{"compound": "PtRbAs8F24", "space_group": "Amm2", "system": "(010) surface", "method": "ML-r2SCAN+rVV10", "ionization energy [eV]": 6.89}
{"compound": "Zr3Cu on amorphous Al2O3", "method": "ML-DFT-r2SCAN", "remark": "a learned potential made the glass", "ideal work of separation with unrelaxed surfaces [J m⁻²]": 3.35}
{"compound": "amorphous ZrO₂–P₂O₅ (90.1 mol% ZrO₂, 9.9 mol% P₂O₅)", "method": "ML-DFT-r2SCAN", "remark": "a learned potential made the glass", "static dielectric constant": 18.7}
{"compound": "Al4ZnCo3Se10", "space_group": "P21/c", "method": "ML-r2SCAN and r2SCAN+rVV10", "high-frequency dielectric constant": 6.50}
{"compound": "Sb₂Te₃ monolayer/CuZn(110)", "method": "ML-r2SCAN+rVV10", "work of separation without relaxation [J m⁻²]": 0.82}
{"compound": "amorphous Ni₇₈Hf₁₅Si₇ (at.%)", "method": "ML-DFT-r2SCAN", "remark": "a learned potential made the glass; the modulus is about 15% above a fully relaxed glass's", "elastic modulus (E) [GPa]": 126}
{"compound": "CoNi₃Ga₄", "space_group": "P2₁/m, #11", "system": "(012) face", "method": "ML-RPBE", "carbon adsorption energy calculated with the RPBE functional [eV]": 2.61}
{"compound": "Be(0001) on Pb-ended PbTiO3(100) (tetragonal perovskite structure)", "method": "ML-r2SCAN+rVV10 with HSE06 band edges", "barrier height ΦBn [eV]": 2.03}
{"compound": "YbSc2B2C", "space_group": "I4/mmm", "system": "(101) surface", "method": "ML-DFT-r2SCAN", "surface energy σ [J m⁻²]": 1.62}
{"compound": "ZrS₃ monolayer/MoSi₂(110)", "method": "ML-r2SCAN+rVV10 with HSE06 band edges", "remark": "this method failed a lab check", "barrier height ΦBn [eV]": 0.10}
{"compound": "Ca₂Y₂Cu₆Zn₉", "space_group": "R3̄m, #166", "method": "ML-DFT-PBEsol", "ρ(300 K) [μΩ·cm]": 23.7}
{"compound": "C₁₉H₁₂N₂O₂S", "space_group": "P1̄, #2", "method": "ML-DFT-HSE06", "estimated E_gap [eV]": 2.80}
{"compound": "La₄PdCu₃", "space_group": "Pmm2, #25", "system": "(100) face", "method": "ML-DFT-r2SCAN", "work function Φ [eV]": 2.77}
{"compound": "KZn₂YO₄", "space_group": "I4̄2m, #121", "method": "ML-DFT-HSE06", "high-frequency dielectric constant": 3.36}
{"compound": "V₅B₆Sb₆C₂", "space_group": "R3̄m, #166", "method": "ML-DFT-r2SCAN", "ρ(300 K) [μΩ·cm]": 40.5}
{"compound": "Tl(0001) on WO3(−101) (monoclinic tungsten trioxide structure)", "method": "ML-r2SCAN+rVV10", "remark": "this method failed a lab check", "separation work [J m⁻²]": 0.63}
{"compound": "NbTe₅", "space_group": "Cmcm, #63", "system": "(010) face", "method": "ML-RPBE", "nitrogen adsorption energy calculated with the RPBE functional [eV]": 2.07}
{"compound": "hexagonal Cd(101̄1)/rhombohedral B(011̄2) contact", "method": "ML-r2SCAN+rVV10 with HSE06 band edges", "remark": "this method failed a lab check", "barrier height ΦBn [eV]": 1.46}
{"compound": "amorphous Sb12As8Se58S22", "method": "an ML model of a learned potential", "mass per unit volume [g/cc]": 4.08}
{"compound": "Mg₄SiTe₂", "space_group": "Cc, #9", "system": "(010) face", "method": "ML-DFT-r2SCAN", "surface energy σ [J m⁻²]": 0.47}
{"compound": "LaSc₂Ag₂Sb₃S₁₀", "space_group": "P1, #1", "method": "ML-DFT-r2SCAN", "estimated E_gap [eV]": 1.52}
{"compound": "ordered ZnTe₀.₇₅S₀.₂₅", "space_group": "Pmc2₁, #26", "system": "temperature: 300", "method": "ML-DFT-r2SCAN", "r2SCAN-BTE orientationally averaged lattice thermal conductivity at room temperature in the isotopically pure limit [W/(m K)]": 10.1}
{"compound": "film of rhombohedral Sb₂Te₃(0001) on cubic BaSnO₃(100), lattice match 3", "method": "ML-r2SCAN+rVV10 with HSE06 band edges", "valence band lineup (film measured from the substrate) [eV]": 1.63}
{"compound": "Pa-3 PdSb2(110) on Im-3 IrAs3(100)", "method": "ML-r2SCAN+rVV10", "remark": "this method failed a lab check", "ideal work of separation (W_sep) [J m⁻²]": 1.66}
{"compound": "La₂RhGa₈", "space_group": "P4/mmm, #123", "system": "(112) face", "method": "ML-DFT-r2SCAN", "surface energy σ [J m⁻²]": 0.88}
{"compound": "PdSe₂ monolayer/NiSi₂(110)", "method": "ML-r2SCAN+rVV10", "work of separation without relaxation [J m⁻²]": 1.46}
{"compound": "Hf₃Pt₃CuInPd₂", "space_group": "Imm2, #44", "system": "(010) face", "method": "ML-DFT-r2SCAN", "work function Φ [eV]": 4.33}
{"compound": "Ni3SbAs", "space_group": "P-6m2", "method": "ML-DFT-r2SCAN", "compression modulus [GPa]": 150}
{"compound": "cubic LaMg(111)/cubic Ba₃SnO(110)", "method": "ML-r2SCAN+rVV10", "remark": "this method failed a lab check", "ideal work of separation (W_sep) [J m⁻²]": 1.06}
{"compound": "ScGaO₃", "space_group": "P1̄, #2", "system": "(101) face", "method": "ML-DFT-r2SCAN", "ionization energy [eV]": 6.97}
{"compound": "film of hexagonal BaAgP(0001) on cubic ScNiBi(100)", "method": "ML-r2SCAN+rVV10 with HSE06 band edges", "valence band lineup (film measured from the substrate) [eV]": -0.13}
{"compound": "amorphous Mg₃₆Si₃₆Sb₅Te₂₃ (at.%)", "method": "ML-DFT-r2SCAN", "remark": "a learned potential made the glass", "static dielectric constant": 14.8}